These notes report only estimates from a machine-learned model of what the named methods would give, not calculations or measurements. Some random noise has been added.

The estimated r2SCAN best-site segregation energy for one In atom in place of a host Si atom at the interface of TiCu2Al on Si (111) (remark: an idealized interface) is about -1.23 eV.
The estimated r2SCAN solute segregation energy (energy with the dopant at its preferred interface site less that with it in the semiconductor) for an interface between MoSi2 and Ge (110) containing one Li atom in an interstitial position (remark: an idealized interface) is about -1.13 eV.
Applied to the GaIn2V cluster in diamond cubic Si (Fd-3m) (remark: all defects neutral), estimated HSE06 gives the total binding energy as 4.8 eV.
The value we adopt for the estimated HSE06 neutral-interstitial binding energy of a dopant-vacancy complex of composition B2V in Si after capturing the Cu interstitial is about 3.1 eV.
If you need the binding energy (positive if they attract) (between neutral defects) for the (Cu_Ge + Li_i) complex in zinc-blende SiGe (long-range-ordered alloy), estimated HSE06 gives 1.4 eV.
The estimated r2SCAN prediction for the interfacial segregation energy of As substituting for Si at the interface of Pt2Si on SiGe (100) (remark: an idealized interface) is 0.1 eV.
Modelling Ti (0001) bonded to Sr-terminated SrHfO3 (010) with 0.86 ML of B in between (remark: not checked against measurements) with estimated r2SCAN, one finds that the impurity-modified work of separation is 1.19 J m-2.
Result for substitutional Se located at the Si (100)/La3In boundary (remark: an idealized interface), estimated r2SCAN level, solute segregation energy (energy with the dopant at its preferred interface site less that with it in the semiconductor): -3.7 eV.
Within estimated r2SCAN, the relaxed film-substrate work of separation for rock salt-type TaN (001) covered first with 0.80 ML of S and then with Sn (100) (remark: not checked against measurements) comes to 0.43 J m-2.
The estimated r2SCAN data give the segregation energy (final minus initial energy as the dopant leaves the semiconductor interior for the best interface site) for the W_i defect sitting between the CoSi film and the Si (110) surface (remark: an idealized interface) as -3.5 eV.
